Estimates for ideal, clean interfaces

Crystal  Theory  Remark  Result
cubic ScB<sub>12</sub>(110) grown on monoclinic Ta<sub>6</sub>S(100)  estimated r²SCAN+rVV10  -  ideal work of separation (W<sub>sep</sub>) 5 J/m²
cubic Laves phase HfMo<sub>2</sub>(100) grown on hexagonal ZnO(10-10)  estimated r²SCAN+rVV10  this method failed a lab check: work of separation  ideal work of separation (W<sub>sep</sub>) 2.9 J/m²
NaCl-type TbTe(100) grown on orthorhombic CaTi<sub>2</sub>O<sub>4</sub>(021)  estimated r²SCAN+rVV10  -  ideal work of separation (W<sub>sep</sub>) 1.7 J/m²
cubic Nb<sub>3</sub>Sn(110) grown on body-centered cubic Na(100)  estimated r²SCAN+rVV10  -  ideal work of separation (W<sub>sep</sub>) 1.2 J/m²
rhombohedral perovskite CsGeI<sub>3</sub>(11-20) grown on tetragonal AcOBr(001)  estimated r²SCAN+rVV10  -  ideal work of separation (W<sub>sep</sub>) 0.2 J/m²
tetragonal CoSn<sub>2</sub>(110) grown on hexagonal Ti<sub>2</sub>AlC(0001)  estimated r²SCAN+rVV10  -  ideal work of separation (W<sub>sep</sub>) 3.6 J/m²
hexagonal NbAu<sub>2</sub>(10-10) grown on rhombohedral La<sub>4</sub>Ti<sub>3</sub>O<sub>12</sub>(01-12)  estimated r²SCAN+rVV10  this method failed a lab check: work of separation  ideal work of separation (W<sub>sep</sub>) 2.2 J/m²
Pbca PdSe2(001) on P63/mmc SrCuAs(10-10)  estimated r²SCAN+rVV10  -  ideal work of separation (W<sub>sep</sub>) 0.9 J/m²
cubic AuZn(110) grown on cubic Cu<sub>3</sub>Au(110)  estimated r²SCAN+rVV10  -  ideal work of separation (W<sub>sep</sub>) 2.7 J/m²
body-centered cubic Na(111) grown on trigonal CaI<sub>2</sub>(0001)  estimated r²SCAN+rVV10  this method failed a lab check: work of separation  ideal work of separation (W<sub>sep</sub>) 0.1 J/m²
I-42d MgGeAs2(110) on Fd-3m Ge(111)  estimated r²SCAN+rVV10  -  ideal work of separation (W<sub>sep</sub>) 1.3 J/m²
CsCl-type TiTc(111) grown on orthorhombic CaTiO<sub>3</sub>(010)  estimated r²SCAN+rVV10  this method failed a lab check: work of separation  ideal work of separation (W<sub>sep</sub>) 2.8 J/m²
Fm-3m PrH2(111) on Pnma ZrGe(010)  estimated r²SCAN+rVV10  -  ideal work of separation (W<sub>sep</sub>) 1.8 J/m²
tetragonal Sn(110) grown on tetragonal AgInS<sub>2</sub>(110)  estimated r²SCAN+rVV10  this method failed a lab check: work of separation  ideal work of separation (W<sub>sep</sub>) 0.7 J/m²
Pmmn TaNi3(010) on P21/c MoO2(10-1)  estimated r²SCAN+rVV10  -  ideal work of separation (W<sub>sep</sub>) 2.8 J/m²
P6/mmm LaGa2(10-11) on R-3m Sr2NBr(10-14)  estimated r²SCAN+rVV10  this method failed a lab check: work of separation  ideal work of separation (W<sub>sep</sub>) 0.8 J/m²
cubic Fe(110) grown on rhombohedral Ba<sub>3</sub>As<sub>2</sub>O<sub>8</sub>(01-12)  estimated r²SCAN+rVV10  this method failed a lab check: work of separation  ideal work of separation (W<sub>sep</sub>) 0.8 J/m²
tetragonal YSi<sub>2</sub>(001) grown on tetragonal SrMoO<sub>4</sub>(001)  estimated r²SCAN+rVV10  this method failed a lab check: work of separation  ideal work of separation (W<sub>sep</sub>) 0.5 J/m²
hexagonal GaS(0001) grown on cubic Cs<sub>2</sub>GeF<sub>6</sub>(111)  estimated r²SCAN+rVV10  -  ideal work of separation (W<sub>sep</sub>) 0.2 J/m²
P42/mnm SnO2(101) on R-3m Ba3V2O8(0001)  estimated r²SCAN+rVV10  -  ideal work of separation (W<sub>sep</sub>) 0.8 J/m²
Fd-3m SrPd2(100) on P63/mmc Tm(10-10)  estimated r²SCAN+rVV10  -  ideal work of separation (W<sub>sep</sub>) 3 J/m²
cubic Fe<sub>4</sub>N(110) grown on orthorhombic Sc<sub>2</sub>Se<sub>3</sub>(001)  estimated r²SCAN+rVV10  this method failed a lab check: work of separation  ideal work of separation (W<sub>sep</sub>) 1.7 J/m²
Cu(111) on an IrO<sub>2</sub>(100) substrate  estimated r²SCAN+rVV10  this method has passed no lab check, and failed one on pairs that react  separation work 2.6 J/m²
P4/mmm MnAl(001) on Pm-3m LaPb3(100)  estimated r²SCAN+rVV10  -  ideal work of separation (W<sub>sep</sub>) 2 J/m²
TiSi<sub>2</sub>(021) [Cmcm] grown on cubic GaSb(110)  estimated r²SCAN+rVV10  this method failed a lab check: work of separation  ideal work of separation (W<sub>sep</sub>) 1.1 J/m²
cubic YH<sub>2</sub>(111) grown on orthorhombic RuSb<sub>2</sub>(110)  estimated r²SCAN+rVV10  this method failed a lab check: work of separation  ideal work of separation (W<sub>sep</sub>) 1.4 J/m²
kesterite-type Cu<sub>2</sub>ZnSnS<sub>4</sub>(001) grown on layered perovskite Ca<sub>3</sub>Ti<sub>2</sub>O<sub>7</sub>(100)  estimated r²SCAN+rVV10  -  ideal work of separation (W<sub>sep</sub>) 1.2 J/m²
cubic NiMnSb(110) grown on monoclinic Cu<sub>6</sub>Sn<sub>5</sub>(100)  estimated r²SCAN+rVV10  -  ideal work of separation (W<sub>sep</sub>) 1.9 J/m²
rhombohedral Y<sub>2</sub>C(0001) grown on A15 Cr<sub>3</sub>Si(100)  estimated r²SCAN+rVV10  -  ideal work of separation (W<sub>sep</sub>) 3.2 J/m²
Cmcm TaB(010) on P42/nmc ZrO2(001)  estimated r²SCAN+rVV10  this method failed a lab check: work of separation  ideal work of separation (W<sub>sep</sub>) 3 J/m²
cubic TiPtGe(110) grown on orthorhombic Pb<sub>3</sub>O<sub>4</sub>(100)  estimated r²SCAN+rVV10  -  ideal work of separation (W<sub>sep</sub>) 3.2 J/m²
cubic KCl(110) covered by hexagonal BaNiO3(10-10)  estimated r²SCAN+rVV10  -  ideal work of separation (W<sub>sep</sub>) 0.5 J/m²